Rough figures, taken from calculations and perturbed at random.

Q: What is the approximate DFT-HSE06 energy of segregation to the interface from within Si0.5Ge0.5 for the oxygen interstitial defect at the interface formed by Si0.5Ge0.5 on the (111) face of silicon (impurity sheet density 1.95×10¹⁴ cm⁻²) (remark: the alloy is an ordered stand-in)? A: about 0.02 eV.
With approximate DFT-HSE06, the E(impurity at interface) − E(impurity in bulk Si) for indium occupying the silicon site at the interface of GaP grown on (001)-oriented silicon (impurity sheet density 1.69×10¹⁴ cm⁻²) is -0.91 eV.
Turning to Cl as an interstitial at the interface of Al0.25Ga0.75As on GaAs(001) (1.56×10¹⁴ per cm²), the approximate DFT-HSE06 energy of segregation to the interface from within Al0.25Ga0.75As amounts to about -0.01 eV.
For a system consisting of Si in place of Al or Ga at the interface of AlN on GaN(0001) (2.85×10¹⁴ per cm²), the approximate DFT-r2SCAN energy of segregation to the interface from within GaN is about 0.22 eV.
With approximate DFT-HSE06, the E(impurity at interface) − E(impurity in bulk Si) for Be in place of Ge or Si at the interface of Si0.75Ge0.25 on Si(110) (1.19×10¹⁴ per cm²) (remark: the alloy is an ordered stand-in) is about -0.32 eV.
Method: approximate DFT-HSE06; property: energy of segregation to the interface from within Si0.75Ge0.25; structure: an interfacial Al_Ge or Al_Si defect in the Si0.75Ge0.25/Si(110) heterostructure (impurity sheet density 1.19×10¹⁴ cm⁻²) (remark: the alloy is an ordered stand-in); value: about -0.03 eV.
The E(impurity at interface) − E(impurity in bulk Ge) obtained with approximate DFT-r2SCAN for Sb incorporated on Ge or Si sites at the boundary between the Ge layer and the underlying Si(110) (impurity sheet density 1.59×10¹⁴ cm⁻²) is about 0.06 eV.
The E(impurity at interface) − E(impurity in bulk Si) that approximate DFT-r2SCAN assigns to the chlorine interstitial defect at the interface formed by Si0.75Ge0.25 on the (110) face of silicon (impurity sheet density 1.19×10¹⁴ cm⁻²) (remark: the alloy is an ordered stand-in) is -0.09 eV.
In the approximate DFT-r2SCAN description of the fluorine interstitial defect at the interface formed by Si0.75Ge0.25 on the (001) face of silicon (impurity sheet density 0.84×10¹⁴ cm⁻²) (remark: the alloy is an ordered stand-in), the E(impurity at interface) − E(impurity in bulk Si) is about 0.00 eV.
For O in place of As or P at the interface of In0.5Al0.5As on InP(001) (1.43×10¹⁴ per cm²), we find the approximate DFT-r2SCAN energy of segregation to the interface from within InP to be -0.27 eV.
In the case of Be replacing Al, Ga or In at the interface of In0.5Al0.5P grown on (001) In0.5Ga0.5P (impurity sheet density 1.55×10¹⁴ cm⁻²), the energy of segregation to the interface from within In0.5Ga0.5P from approximate DFT-HSE06 is about 0.04 eV.
The E(impurity at interface) − E(impurity in bulk Si) obtained with approximate DFT-HSE06 for Pb in place of Ge or Si at the interface of Si0.75Ge0.25 on Si(001) (1.69×10¹⁴ per cm²) (remark: the alloy is an ordered stand-in) is about 0.0 eV.
If approximate DFT-HSE06 is used for Mg in place of Si at the interface of GaP on Si(001) (1.69×10¹⁴ per cm²), the resulting E(impurity at interface) − E(impurity in bulk Si) is -1.52 eV.
